Estimated by a model fitted to DFT

Crystal, Space group, System, Functional, Result
wurtzite ZnO, -, I_O substitutional defect directly beside one Ti atom in place of a host Zn atom, ML-estimated HSE06, binding energy (positive if they attract) (I_O(+1) + Ti_Zn(+1) + e⁻ → I_O–Ti_Zn(+1)) -0.31 eV
diamond-cubic Ge, -, 1NN complex of the Bi-on-Ge substitution with Zn occupying one Ge site, ML-HSE06, "complex binding energy, Bi_Ge(+1) + Zn_Ge(-2) → Bi_Ge–Zn_Ge(-1) 0.8 eV"
wurtzite GaN, -, nearest-neighbor pair of Se substituting for N and C on the N site, ML-predicted HSE06, binding energy (attraction positive) for C_N(0) + Se_N(+1) → C_N–Se_N(+1) 0.27 eV
bixbyite In2O3, -, Fe on the In sublattice immediately neighbouring Mo on the In sublattice, ML-predicted HSE06, binding energy (positive if they attract) (Fe_In(0) + Mo_In(+3) → Fe_In–Mo_In(+3)) 0.17 eV
polar orthorhombic HfO2, -, Ba on Hf's site next to a vacancy of O, ML-predicted HSE06, binding energy (positive if they attract) (between neutral defects) 7.2 eV
α-quartz SiO2, -, single Ga atom replacing Si next to H at an interstitial site, estimated HSE06, binding energy (positive if they attract) (Ga_Si(0) + H_i(+1) → Ga_Si–H_i(+1)) 0.66 eV
diamond, -, nearest-neighbor pair of a potassium interstitial and a vacant carbon site, estimated HSE06, binding energy (Fermi level at mid-gap) 4.89 eV
HfZrO4, Pc, "Sb occupying one Zr site immediately neighbouring Sc at a site normally held by Hf, an ordered alloy", ML-predicted HSE06, binding energy in the neutral charge state 3.82 eV